Learned estimates of DFT results for real and hypothetical materials (not calculations)

- Sn<sub>2</sub>In<sub>5</sub>Mg<sub>5</sub> in C2/m: ML-DFT-r2SCAN plasma frequency ω<sub>p</sub> 6.65 eV
- Ag<sub>4</sub>MgSrGe<sub>2</sub> in R-3m: ML-DFT-r2SCAN plasma frequency ω<sub>p</sub> 4.35 eV
- Ba4PtSn in C2/c: ML-DFT-r2SCAN plasma frequency ω<sub>p</sub> 1.55 eV
- ZrCrAl6 in P4/mmm: ML-DFT-r2SCAN intraband plasma energy at the r2SCAN level 3.75 eV
- Ru<sub>2</sub>Co<sub>4</sub>GaAlMn<sub>4</sub> in P4/mbm: ML-DFT-r2SCAN plasma frequency ω<sub>p</sub> 2.70 eV
- Co<sub>3</sub>V<sub>4</sub>HfP<sub>3</sub>N in Pnma: ML-DFT-r2SCAN plasma frequency ω<sub>p</sub> 1.52 eV
- Al<sub>4</sub>Co<sub>5</sub>Ge in R-3m: ML-DFT-r2SCAN plasma frequency ω<sub>p</sub> 4.12 eV
- RuMnV<sub>2</sub>N in Amm2: ML-DFT-r2SCAN plasma frequency ω<sub>p</sub> 2.85 eV
- Ti<sub>2</sub>Mn<sub>3</sub> in R-3m: ML-DFT-r2SCAN plasma frequency ω<sub>p</sub> 2.77 eV
- Sn<sub>4</sub>Au<sub>5</sub>Ba<sub>2</sub> in Fmmm: ML-r2SCAN+rVV10 plasma frequency ω<sub>p</sub> 3.76 eV
- Y4Pt9Al24 in P-1: ML-DFT-r2SCAN plasma frequency ω<sub>p</sub> 3.12 eV
- Ir<sub>6</sub>RuFe<sub>5</sub> in Immm: ML-DFT-r2SCAN plasma frequency ω<sub>p</sub> 3.05 eV
- MgAg2Ge in P4/mmm: ML-DFT-r2SCAN plasma frequency ω<sub>p</sub> 7.34 eV
- AlFe<sub>3</sub>Y<sub>3</sub> in Cmcm: ML-DFT-r2SCAN plasma frequency ω<sub>p</sub> 1.97 eV
- Fe<sub>3</sub>Ta<sub>7</sub>B<sub>8</sub> in P6/mmm: ML-DFT-r2SCAN intraband plasma energy at the r2SCAN level 2.51 eV
- Pd7InAs2Te2 in I4/mmm: ML-DFT-r2SCAN plasma frequency ω<sub>p</sub> 4.60 eV
- FeGe2Rh2Au2 in I4/mmm: ML-DFT-r2SCAN plasma frequency ω<sub>p</sub> 4.18 eV
- Rh<sub>3</sub>Ir<sub>2</sub>In<sub>4</sub>Zn<sub>3</sub>Sr<sub>11</sub> in P3m1: ML-DFT-r2SCAN plasma frequency ω<sub>p</sub> 2.19 eV
- YAu<sub>2</sub>AgS<sub>4</sub> in I-42m: ML-DFT-r2SCAN plasma frequency ω<sub>p</sub> 2.83 eV
- AlOsRu<sub>6</sub>Ti<sub>6</sub> in R-3m: ML-DFT-r2SCAN plasma frequency ω<sub>p</sub> 3.83 eV
- WCr<sub>2</sub>CuO<sub>8</sub> in Cmmm: ML-r2SCAN+U plasma frequency ω<sub>p</sub> 1.21 eV
- W2Os2N in R-3m: ML-DFT-r2SCAN plasma frequency ω<sub>p</sub> 5.49 eV
- HfNi2B2 in P-3: ML-DFT-r2SCAN plasma frequency ω<sub>p</sub> 3.40 eV
- AlRh<sub>4</sub>Co<sub>2</sub>La in P4/mmm: ML-DFT-r2SCAN plasma frequency ω<sub>p</sub> 3.29 eV